Q: What does ML-r2SCAN+rVV10 with HSE06 band edges give for the LaMg3(100)/Co3O4(100) contact (remark: this method failed a lab check)?
A: The Schottky barrier Φn is 1.16 eV.

Q: What does ML-r2SCAN+rVV10 with HSE06 band edges give for the ZrB2(10-11)/MgSc2S4(100) contact, lattice match 2 (remark: this method failed a lab check)?
A: The Schottky barrier Φn is 0.32 eV.

Q: What does ML-r2SCAN+rVV10 with HSE06 band edges give for the TaSe3(10-1)/BaPdS2(110) contact (remark: this method failed a lab check)?
A: The Schottky barrier Φn is 0.69 eV.

Task: estimate the ML-r2SCAN+rVV10 with HSE06 band edges result for the Lu(0001)/SrO2(001) contact (remark: this method failed a lab check).
Answer: Schottky barrier Φn 1.53 eV

Q: What does ML-r2SCAN+rVV10 with HSE06 band edges give for Fm-3m TiN(100) on P3121 Se(10-10) (remark: this method failed a lab check)?
A: The Schottky barrier Φn is 0.87 eV.

Task: estimate the ML-r2SCAN+rVV10 with HSE06 band edges result for the Ru(10-10)/RbI(100) contact (remark: this method failed a lab check).
Answer: Schottky barrier Φn 1.35 eV

Q: What does ML-r2SCAN+rVV10 with HSE06 band edges give for the Fe(100)/hexagonal CdS(11-20) contact (remark: this method failed a lab check)?
A: The Schottky barrier Φn is 0.07 eV.

Q: What does ML-r2SCAN+rVV10 with HSE06 band edges give for the MoSi2(001)/rhombohedral GeTe(11-20) contact (remark: this method failed a lab check)?
A: The Schottky barrier Φn is 0.65 eV.

Task: estimate the ML-r2SCAN+rVV10 with HSE06 band edges result for the In(001)/GaSb(110) contact (remark: this method failed a lab check).
Answer: Schottky barrier Φn 0.58 eV

Task: estimate the ML-r2SCAN+rVV10 with HSE06 band edges result for P63/mmc Co(0001) on R-3m Ba3P2O8(0001) (remark: this method failed a lab check).
Answer: Schottky barrier Φn 4.52 eV

Q: What does ML-r2SCAN+rVV10 with HSE06 band edges give for the Yb3Si5(10-10)/c-BN(110) contact (remark: this method failed a lab check)?
A: The Schottky barrier Φn is 2.54 eV.

Q: What does ML-r2SCAN+rVV10 with HSE06 band edges give for the ScAl3(100)/monoclinic HfZrO4(10-2) [ferroelectric hafnia (210)] contact (remark: this method failed a lab check)?
A: The Schottky barrier Φn is 1.32 eV.